Estimates, from a fitted model

For each compound: ML-estimated elastic stiffness constant C33 [GPa]; ML-estimated Debye θ [K]; ML-estimated total thermal conductivity [W/(m K)]; ML-estimated bulk modulus [GPa]
Rb₃NaCr₂O₈ = 58 270 1.47 30.7
NaInF₄ [#88] = 100 330 2.79 59
Co₀.₉₅Sr₀.₀₅O₂H₂ = 65 440 5.2 54
RhB2 = 595 590 49.4 260
Ta₃Tl₃NiS₁₀ = 100 200 0.74 38.2
K₂Mn₃Cl₈ = 34 200 1.24 19.7
LiIn3 = 60 170 86 40.3
Al₀.₄₆Sc₀.₅₄N = 340 800 12.5 188
Zr₅Ga₃ = 160 340 5.2 108
LuNiN₄Ge₂ = 320 470 6.7 170
ZrAu₁.₉₆In₀.₀₁ = 260 220 8.4 157
Dy4SnO8 = 280 420 2.76 163
H₁.₉₂W₀.₀₈ = 7.2 190 3.32 3.61
Mg₂SbN₃ [#186] = 190 530 17.5 116
EuPb₄Ir₂ = 140 150 5.2 88
Hf₁.₉₄Os₀.₀₆Ge = 270 310 13.0 140
SrCdO₂ = 180 380 4.08 108
GdAl₁₀V₂ = 210 520 8.1 105
MgBrF = 49 310 3.77 39.6
W₅SiC₂ = 480 390 15.6 333
Li₃Dy₃TlF₁₃ = 130 320 1.64 72
Er₀.₉Yb₀.₁ = 64 160 6.4 38.4
Mo₅GeB₂ = 400 480 22.0 272
VGaS₄ = 42 250 2.93 25.9